Within ML-r2SCAN+rVV10, a Ta2Se contact to single-layer GaTe is found to have a unrelaxed work of separation of 0.27 J/m².
a Tl(0001) contact to single-layer MoSSe (Se side down) was studied in ML-r2SCAN+rVV10, where its unrelaxed work of separation equals 0.46 J/m².
Within ML-r2SCAN+rVV10, a Td-WTe2 contact to single-layer ZrS2 is found to have a unrelaxed work of separation of 0.27 J/m².
Within ML-r2SCAN+rVV10, monolayer ZrS2 on Ag(100) is found to have a unrelaxed work of separation of 0.88 J/m².
Within ML-r2SCAN+rVV10, a Pb(100) contact to single-layer antimonene is found to have a unrelaxed work of separation of 0.38 J/m².
Within ML-r2SCAN+rVV10, a 1T-TaSe2 contact to single-layer PtTe2 is found to have a unrelaxed work of separation of 0.31 J/m².
monolayer ZrS3 on Cu3Au(111) was studied in ML-r2SCAN+rVV10, where its unrelaxed work of separation equals 1.08 J/m².
a Re(0001) contact to single-layer h-BN was studied in ML-r2SCAN+rVV10, where its unrelaxed work of separation equals 0.89 J/m².
Within ML-r2SCAN+rVV10, monolayer HfS2 on Ni(111) is found to have a unrelaxed work of separation of 1.34 J/m².
Within ML-r2SCAN+rVV10, an Au(110) contact to single-layer BiOBr is found to have a unrelaxed work of separation of 0.45 J/m².
a TiS2 contact to single-layer ZrNCl was studied in ML-r2SCAN+rVV10, where its unrelaxed work of separation equals 0.23 J/m².
monolayer SnSe on Ca2N was studied in ML-r2SCAN+rVV10, where its unrelaxed work of separation equals 2.29 J/m².
a RuO2(110) contact to single-layer WSe2 was studied in ML-r2SCAN+rVV10, where its unrelaxed work of separation equals 0.42 J/m².
a Tl(0001) contact to single-layer ZrS2 was studied in ML-r2SCAN+rVV10, where its unrelaxed work of separation equals 0.64 J/m².
a Sb(01-12) contact to single-layer GeS was studied in ML-r2SCAN+rVV10, where its unrelaxed work of separation equals 0.40 J/m².
monolayer InSe on Rh(100) was studied in ML-r2SCAN+rVV10, where its unrelaxed work of separation equals 1.89 J/m².
Within ML-r2SCAN+rVV10, a V(110) contact to single-layer HfS2 is found to have a unrelaxed work of separation of 2.86 J/m².
a Ni(111) contact to single-layer SnS was studied in ML-r2SCAN+rVV10, where its unrelaxed work of separation equals 1.68 J/m².
Within ML-r2SCAN+rVV10, a Fe(110) contact to single-layer InSe is found to have a unrelaxed work of separation of 2.31 J/m².
a NiSi2(111) contact to single-layer MoSi2N4 was studied in ML-r2SCAN+rVV10, where its unrelaxed work of separation equals 0.31 J/m².
a Cd(0001) contact to single-layer arsenene was studied in ML-r2SCAN+rVV10, where its unrelaxed work of separation equals 0.44 J/m².
Within ML-r2SCAN+rVV10, a TaN(110) contact to single-layer phosphorene is found to have a unrelaxed work of separation of 3.23 J/m².
a TiTe2 contact to single-layer Bi2Se3 was studied in ML-r2SCAN+rVV10, where its unrelaxed work of separation equals 0.25 J/m².
Within ML-r2SCAN+rVV10, monolayer α-In2Se3 (tetrahedral In down) on PdBi2 is found to have a unrelaxed work of separation of 0.32 J/m².